# Machine-learning estimates for real and hypothetical materials (not calculations)

ML-r²SCAN run on (100)-oriented orthorhombic Mo2Si surface (Pnma) finished: electron work function = 4.3 eV
ML-r²SCAN run on InGa14Bi (Amm2) finished: shear modulus G = 11 GPa
ML-HSE run on a-Si10.6Al9.8Y8.7Sc8.7O62.1 (remark: a learned potential made the glass) finished: predicted band gap including tail states = 5.6 eV
ML-DD-RSH-CAM with spin-orbit coupling run on orthorhombic VCu2InS4 (Ama2) finished: predicted bandgap energy = 2.3 eV
ML-r2SCAN+U+rVV10 run on orthorhombic SnRb2K2O4 (Cmmm) finished: shear modulus G = 15 GPa
ML-r2SCAN+rVV10 run on CoSi(001)–Au(001) interface (remark: this method failed a lab check) finished: reversible work per unit area to separate the interface into two free surfaces = 2.6 J/m²
ML-r2SCAN+rVV10 run on Li2O(111)–Ni(001) interface (remark: this method failed a lab check) finished: reversible work per unit area to separate the interface into two free surfaces = 0.9 J/m²
ML-r²SCAN run on orthorhombic Al4AsP3 (Pmn21), temperature: 300 finished: κL (avg., isotopically pure, 300 K, r2SCAN-BTE) = 52 W/(m·K)